Output of a DFT surrogate for materials that may not exist.

crystal  symmetry  functional  absolute DOS spin polarization at E_F [%]
C2 Ga2 Mn3 Ti1  P3m1, no. 156  ML-DFT (r2SCAN)  3
Al5 Np1 Rh6  C2/m, no. 12  ML-DFT (r2SCAN)  0